Predictions of a model fitted to DFT for real and hypothetical materials (not simulated directly).

ML-DFT-PBEsol gives Cu5SiRu21Au7 in Fm-3m a room-temperature resistivity of 29.6 micro-ohm cm. ML-PBEsol with spin–orbit coupling gives Au<sub>8</sub>CaGe<sub>2</sub>Si<sub>6</sub>Sr<sub>3</sub> in No. 194 a room-temperature resistivity of 39.2 micro-ohm cm. ML-PBEsol with spin–orbit coupling gives Ba<sub>2</sub>P in No. 149 a room-temperature resistivity of 137 micro-ohm cm. ML-DFT-r2SCAN gives FeLaMnSi<sub>2</sub> in No. 119 a room-temperature resistivity of 63 micro-ohm cm.